Estimated by a model fitted to DFT

ML-r2SCAN+rVV10 predicts that a Pm(0001) [P63/mmc]/MoS2(0001) [P63/mmc] junction (remark: this method failed a lab check: work of separation) has a W_sep of 1.66 J/m².